Machine-learning estimates, not calculations

When Fd-3m Ge(100) on C2/c LaNbO4(22-1) is calculated with estimated r²SCAN+rVV10, the work of separation is 0.86 J/m².
When ZrSi$_{2}$(010) with a Ru(10-10) overlayer is calculated with estimated r²SCAN+rVV10, the work of separation is 5.17 J/m².
When Si$_{2}$N$_{2}$O(100) with a MoP$_{2}$(111) overlayer is calculated with estimated r²SCAN+rVV10 (remark: this method failed a lab check: work of separation), the work of separation is 2.17 J/m².
When Nb$_{3}$Al$_{2}$C(110) with a TbHg(110) overlayer is calculated with estimated r²SCAN+rVV10, the work of separation is 2.79 J/m².
When Fm-3m Ni(100) on P63/mmc BaAgSb(10-10) is calculated with estimated r²SCAN+rVV10 (remark: this method failed a lab check: work of separation), the work of separation is 1.57 J/m².
When Ca(001) on ZrC(110) (rock salt structure) is calculated with estimated r²SCAN+rVV10 (remark: this method has passed no lab check, and failed one on pairs that react), the work of separation is 2.73 J/m².
When FeGa$_{3}$(101) with a cubic GaN(110) overlayer is calculated with estimated r²SCAN+rVV10, the work of separation is 2.33 J/m².
When BiGaO$_{3}$(100) with an AlF$_{3}$(01-12) overlayer is calculated with estimated r²SCAN+rVV10, the work of separation is 1.2 J/m².